Crystal & Theory & Remark & n-type Schottky barrier [eV] \\
\hline
Bi$_2$SiO$_5$(110) with a monoclinic MoO$_2$(10-1) overlayer & ML-r²SCAN+rVV10 with HSE06 band edges & this method failed a lab check & 1.6 \\
Bi$_2$SeS$_6$(010) [Cmce] with a HfW$_2$(110) overlayer & ML-r²SCAN+rVV10 with HSE06 band edges & this method failed a lab check & 0.0 \\
AlGaAs$_2$(112) [zincblende (110)] with a ZrN(100) overlayer, lattice match 2 & ML-r²SCAN+rVV10 with HSE06 band edges & this method failed a lab check & 1.1 \\
Cu$_2$CdSnS$_4$(001) with an Ag$_2$F(10-10) overlayer & ML-r²SCAN+rVV10 with HSE06 band edges & this method failed a lab check & 0.2 \\
Ba$_2$PdF$_6$(100) with a Ti$_3$AlC(110) overlayer & ML-r²SCAN+rVV10 with HSE06 band edges & this method failed a lab check & 1.1 \\
RbNdSe$_2$(10-14) with a TiSi(001) overlayer & ML-r²SCAN+rVV10 with HSE06 band edges & this method failed a lab check; 4f levels left out & 0.7 \\
La$_2$Zr$_2$O$_7$(110) with a CrB(010) overlayer & ML-r²SCAN+rVV10 with HSE06 band edges & this method failed a lab check & 1.8 \\
CaO(100) with a ZrSi(001) overlayer, lattice match 2 & ML-r²SCAN+rVV10 with HSE06 band edges & this method failed a lab check & 1.7 \\
P6/mmm LaGa2(0001) on I41/amd YVO4(100) & ML-r²SCAN+rVV10 with HSE06 band edges & this method failed a lab check & 0.3 \\
P-6m2 ZrTe(10-11) on P-4m2 Ga2AsP(100) [zincblende (110)] & ML-r²SCAN+rVV10 with HSE06 band edges & this method failed a lab check & 1.1 \\
BAs(110) with a NiAs(10-11) overlayer & ML-r²SCAN+rVV10 with HSE06 band edges & this method failed a lab check & 1.5 \\
Ba$_2$MgWO$_6$(111) with an Ag(110) overlayer & ML-r²SCAN+rVV10 with HSE06 band edges & this method failed a lab check & 1.3 \\